Pd$_6$AlLa$_2$S$_2$ (10-10) surface (No. 156) by ML-RPBE -> adsorption energy of CO by RPBE -1.14 eV
HfPt2Si (Pnma), (010) surface by an ML model of the study of adsorption in HSE06+D4 (starting from r2SCAN's structures) -> adsorption energy of H by HSE06+D4 -0.83 eV
Cr2Ir2C (R-3m), (0001) surface by ML-r²SCAN -> adsorption energy of O by r2SCAN 1.02 eV
Co$_4$Fe$_{11}$Mn$_2$Si$_7$ (31-1) surface (No. 12) by ML-RPBE -> adsorption energy of H by RPBE -0.74 eV
Ti$_9$O$_2$La$_4$ (100) surface (No. 2) by an ML model of the study of adsorption in HSE06+D4 (starting from r2SCAN+rVV10's structures) -> adsorption energy of COOH by HSE06+D4 -3.37 eV
PtMn$_3$S$_6$ (100) surface (No. 12) by ML-RPBE -> adsorption energy of O by RPBE 1.37 eV
Al$_2$GaZn (113) surface (No. 123) by ML-RPBE -> adsorption energy of CO by RPBE -0.28 eV
AlMgCuSe$_3$ (010) surface (No. 8) by ML-r²SCAN -> adsorption energy of H by r2SCAN 0.95 eV
Sn$_8$NiLa$_4$ (010) surface (No. 25) by ML-RPBE -> adsorption energy of H by RPBE -0.14 eV
VGa (Cmmm), (111) surface by an ML model of the study of adsorption in HSE06+D4 (starting from r2SCAN's structures) -> adsorption energy of H by HSE06+D4 -0.61 eV
Zn2BeAl3 (R-3m), (10-11) surface by ML-RPBE -> adsorption energy of N by RPBE -0.73 eV
Rh$_2$ZnSiS$_6$ (100) surface (No. 4) by an ML model of the study of adsorption in HSE06 (starting from r2SCAN's structures) -> adsorption energy of H by HSE06 -0.14 eV
Ga$_{10}$Zr$_4$Sc$_5$ (010) surface (No. 12) by ML-RPBE -> adsorption energy of Cl by RPBE -2.35 eV
Ti$_4$LiO$_5$ (101) surface (No. 87) by ML-r²SCAN -> adsorption energy of F by r2SCAN -2.93 eV
Sc$_{18}$SrBa$_2$ (113) surface (No. 123) by an ML model of the study of adsorption in HSE06+D4 (starting from r2SCAN's structures) -> adsorption energy of S by HSE06+D4 -3.88 eV
CO$_2$ (100) surface (No. 141) by an ML model of the study of adsorption in HSE06 (starting from r2SCAN's structures) -> adsorption energy of F by HSE06 2.55 eV